Estimated by a model fitted to DFT

Se(i) in charge state 0 in α-Al2O3 was studied in ML-predicted HSE06, where its migration enthalpy equals 1.54 eV.

Nitrogen migration by the interstitial mechanism in SiC [P63mc] (4H, charge -2) was studied in estimated HSE06, where its migration enthalpy equals 2.54 eV.

Interstitial C atoms carrying total charge +4 in rutile GeO2 was studied in ML-predicted r2SCAN, where its migration enthalpy equals 1.27 eV.

The interstitial B atom in the +3 charge state in zinc-blende GaP was studied in ML-predicted r2SCAN, where its migration barrier equals 1.03 eV.

Ag_C with a neighbouring V_C with charge 0 in C [Fd-3m] (diamond-cubic) was studied in estimated r2SCAN, where its migration energy equals 8.57 eV.

Within ML-r2SCAN, interstitial Ti diffusion in ZnSe [F-43m] (zinc-blende, charge +1) is found to have a migration barrier of 1.32 eV.